# Estimates from a network trained on simulations for materials that may not exist (not simulated directly)

| formula | functional | interfacial energy [J m-2] |
|---|---|---|
| PdSn/β-Ga<sub>2</sub>O<sub>3</sub> (001) | ML-r²SCAN | 1.53 |